## BiFeCl4 in C2/m, (20-1) surface
ML-DFT (r2SCAN) results
ionization potential: 5.7 eV

## trigonal La5GdO8 in P3m1, No. 156, (11-20) surface plane
ML-DFT (r2SCAN) results
ionization potential: 2.7 eV

## Y4NiCr3O12 in P-1, (011) surface
ML-r2SCAN+U results
ionization potential: 4.7 eV

## MnTi2S6 in Pnnm, (103) surface
ML-DFT (r2SCAN) results
ionization potential: 6.1 eV

## orthorhombic CuCdNbO4 in Cmcm, No. 63, (010) surface plane
ML-DFT (r2SCAN) results
ionization potential: 5.5 eV

## rhombohedral Sc2Zr5O13 in R3, No. 146, (01-18) surface plane
ML-DFT (r2SCAN) results
ionization potential: 6.6 eV

## orthorhombic MnSn3O5 in Cmcm, No. 63, (130) surface plane
ML-r2SCAN+U+rVV10 results
ionization potential: 4.6 eV

## monoclinic In3GaGe2I4Br12 in C2/m, No. 12, (11-2) surface plane
ML-r2SCAN+rVV10 results
ionization potential: 6.5 eV

## monoclinic Cs7Fe2O8 in P21/c, No. 14, (10-1) surface plane
ML-r2SCAN+U results
ionization potential: 2.8 eV

## TiO2 in R-3, (11-20) surface
ML-DFT (r2SCAN) results
ionization potential: 8.0 eV

## orthorhombic UMo23N48 in C222, No. 21, (010) surface plane
ML-DFT (r2SCAN) results
ionization potential: 5.2 eV

## MgHgTe2 in I-42d, (110) surface
ML-r2SCAN+rVV10 results
ionization potential: 5.7 eV

## trigonal TlGaAl2Cl8 in P-3m1, No. 164, (21-30) surface plane
ML-r2SCAN+rVV10 results
ionization potential: 7.2 eV

## InGaTe2 in P63mc, (10-10) surface
ML-DFT (r2SCAN) results
ionization potential: 5.1 eV

## trigonal SrInSiH in P3m1, No. 156, (11-20) surface plane
ML-r2SCAN+rVV10 results
ionization potential: 4.1 eV

## cubic InN in Fm-3m, No. 225, (111) surface plane
ML-DFT (r2SCAN) results
ionization potential: 5.4 eV